# Surrogate-model predictions for possibly hypothetical materials

ML-r2SCAN meta-GGA run on Hf₂Ta₄C₅ in R3̄m, No. 166 finished: lowest plasmon energy = 23.3 eV
ML-r2SCAN meta-GGA run on AlVMo₄ in C2/m, No. 12 finished: lowest plasmon energy = 20.4 eV
ML-r2SCAN meta-GGA run on Ca₂RhF₂ in I4/mmm, No. 139 finished: lowest plasmon energy = 1.6 eV
ML-r2SCAN meta-GGA run on LuHgIn in P63mc finished: lowest plasmon energy = 11.7 eV
ML-r2SCAN meta-GGA run on Mg₄Ir₇Ca₆ in Im3̄m, No. 229 finished: lowest plasmon energy = 11.0 eV
ML-r2SCAN meta-GGA run on HfCuAl in Amm2, No. 38 finished: lowest plasmon energy = 16.6 eV
ML-r2SCAN meta-GGA run on TiV3Mo2Si2 in C2 finished: lowest plasmon energy = 21.3 eV
ML-r2SCAN meta-GGA run on Mn₂AuAl₆Si₄ in R3̄m, No. 166 finished: lowest plasmon energy = 17.7 eV
ML-r2SCAN meta-GGA run on LaCaAu in P4/nmm finished: lowest plasmon energy = 9.8 eV
ML-r2SCAN meta-GGA run on Ca₅Fe₅Cu₄Si₂Sb₂ in P1, No. 1 finished: lowest plasmon energy = 14.0 eV
ML-r2SCAN+U run on LaTiO₃ in Pm3̄m, No. 221 finished: lowest plasmon energy = 1.8 eV
ML-r2SCAN meta-GGA run on Y3Ni4Co2 in Pc finished: lowest plasmon energy = 12.3 eV
ML-r2SCAN meta-GGA run on Sc₄Ti₂In₃CuAg in P2₁/m, No. 11 finished: lowest plasmon energy = 13.2 eV
ML-r2SCAN meta-GGA run on Ca₃Gd₃Mg₈Ni₂Pt₁₃ in F4̄3m, No. 216 finished: lowest plasmon energy = 12.2 eV
ML-r2SCAN meta-GGA run on La₂RuSn₂ in C2/m, No. 12 finished: lowest plasmon energy = 12.9 eV
ML-r2SCAN meta-GGA run on KY₂Au₄ in I4/mmm, No. 139 finished: lowest plasmon energy = 10.0 eV
ML-r2SCAN meta-GGA run on EuSc2Ge3Rh3F3 in P4/nmm finished: lowest plasmon energy = 14.7 eV
ML-r2SCAN meta-GGA run on TiSc₈ in I4/mmm, No. 139 finished: lowest plasmon energy = 10.7 eV
ML-r2SCAN meta-GGA run on ScZr4In5 in P4/mmm finished: lowest plasmon energy = 13.9 eV
ML-r2SCAN meta-GGA run on Ti₆Mn₃Co₂Mo₉N₁₄ in Pnnm, No. 58 finished: lowest plasmon energy = 14.9 eV
ML-r2SCAN meta-GGA run on MgPtZnIn in C2, No. 5 finished: lowest plasmon energy = 12.9 eV
ML-r2SCAN meta-GGA run on SrPdAgIn₂ in P4/nmm, No. 129 finished: lowest plasmon energy = 10.1 eV
ML-r2SCAN meta-GGA run on MnRh₄CuAl₂ in P4/mmm, No. 123 finished: lowest plasmon energy = 18.9 eV
ML-r2SCAN meta-GGA run on Ni₁₀SbRhO₈ in P4̄m2, No. 115 finished: lowest plasmon energy = 14.1 eV